P solute in Cu at 650 K | ML-r²SCAN | grain boundary segregation free energy: -0.85 eV
H in hcp Co at 750 K | ML-r²SCAN | grain boundary segregation free energy: -0.17 eV